# Output of a DFT surrogate for possibly hypothetical materials

We ran ML-r2SCAN with HSE06 band edges on RuB<sub>2</sub>/Ga<sub>2</sub>AsP (001) (remark: this method failed a lab check) and found that its Schottky barrier to the conduction band is 1.1 eV.
When HfNi<sub>2</sub>Ga/CdSe (0001) is calculated with ML-r2SCAN with HSE06 band edges (remark: this method failed a lab check), the Schottky barrier to the conduction band is -0.5 eV.